Estimates for ideal, clean interfaces

At the ML-estimated r2SCAN+rVV10 level, the Na(110) (Im-3m)/Ta5B6(010) (Cmmm) interface shows a work of separation per unit area of 1.77 J/m². At the ML-estimated r2SCAN+rVV10 level, the PdCoO2(01-15) (R-3m)/ZnGeO3(0001) (R-3) interface (remark: this method failed a lab check: work of separation) shows a work of separation per unit area of 1.17 J/m². At the ML-estimated r2SCAN+rVV10 level, the PtSi(100) (Pnma)/CoSn2(110) (I4/mcm) interface shows a work of separation per unit area of 2.49 J/m². At the ML-estimated r2SCAN+rVV10 level, the LaN(100) (Fm-3m)/BaCO3(101) (Pnma) interface shows a work of separation per unit area of 0.69 J/m². At the ML-estimated r2SCAN+rVV10 level, the PdCu3(111) (Pm-3m)/InSe(0001) (P6_3/mmc) interface (remark: this method failed a lab check: work of separation) shows a work of separation per unit area of 0.9 J/m². According to ML-estimated r2SCAN+rVV10, the Al(110) (Fm-3m)/ScAl3N4(010) (Cm) [wurtzite (11-20)] interface (remark: this method failed a lab check: work of separation) has a work of separation per unit area of 1.66 J/m². According to ML-estimated r2SCAN+rVV10, the Al(100) (Fm-3m)/Cd(10-11) (P6_3/mmc) interface has a work of separation per unit area of 1.52 J/m². According to ML-estimated r2SCAN+rVV10, the Bi2TeO6(010) (Cmce)/LaNbO4(010) (C2/c) interface has a work of separation per unit area of 1.66 J/m². According to ML-estimated r2SCAN+rVV10, the ZrO2(101) (P4_2/nmc)/CaCrO4(100) (I4_1/amd) interface has a work of separation per unit area of 1.04 J/m². According to ML-estimated r2SCAN+rVV10, the Sc(0001)/NiSi(210) interface (remark: this method has passed no lab check, and failed one on pairs that react) has an interface separation energy of 3.79 J/m². At the ML-estimated r2SCAN+rVV10 level, the Mo(110)/TiSi(001) interface (remark: this method has passed no lab check, and failed one on pairs that react) shows an interface separation energy of 3.87 J/m². At the ML-estimated r2SCAN+rVV10 level, the Ge(111) (Fd-3m)/Sr2ZnN2(110) (I4/mmm) interface shows a work of separation per unit area of 1.53 J/m².